Machine-learning estimates for known or invented materials (not calculations):

Calculations on NaLi15O8 (R3m, rhombohedral) with ML-r2SCAN meta-GGA yield a formation energy of -1.9 eV per atom. Calculations on P on S's site in Sr(SCN)2 (C2/c) with ML-r²SCAN with HSE06 band edges (remark: further charges may be stable) yield an ε(0/-) − E_v of 2.4 eV. With ML-r²SCAN+rVV10 with HSE06 band edges, we obtain for a substitutional Co impurity at the As site (Co_As) in LaAs2 (P21/c, monoclinic) (in the growth that favours it most) (remark: further charges may be stable) a formation energy (E_F = E_g/2) of 2.1 eV. With ML-r²SCAN+rVV10, we obtain for HfGeB (Cmcm, orthorhombic) a bulk elastic modulus of 159 GPa. Calculations on Mo2N on AlGaAs2(110) with ML-r2SCAN meta-GGA yield a specific interface energy γ_i of 1.3 J/m2. With ML-r²SCAN+U, we obtain for the LiY(CO3)2 (101) surface (I-42d, tetragonal) an ionisation energy of 6.7 eV. Calculations on Hf26.9Ta2.6W2.6O67.9 glass with ML-r²SCAN with HSE06's shift (remark: a learned potential made the glass; this method failed a lab check) yield an estimated optical band gap (Tauc) of 4.4 eV. With ML-r2SCAN meta-GGA, we obtain for the Pt5Be4Cd (201) surface (P4/mmm, tetragonal) a r²SCAN ΔE_ads(H) of -0.6 eV. With ML-r2SCAN meta-GGA, we obtain for Ag3P2O8 (Cmce, orthorhombic) a plasma frequency ω_p of 1.1 eV. With ML-r²SCAN+rVV10, we obtain for AsTeO4Br (P4/n) a modulus of rigidity of 21 GPa. With ML-r²SCAN with HSE06's shift, we obtain for amorphous W82In18 oxide (remark: a learned potential made the glass; this method failed a lab check) an estimated optical band gap (Tauc) of 4.1 eV. Calculations on a substitutional C impurity at the P site (C_P) in Ga5P3Se3 (Pmm2, orthorhombic) (in the growth that favours it most) with ML-r²SCAN with HSE06 band edges (remark: further charges may be stable) yield a formation energy (E_F = E_g/2) of 1.4 eV.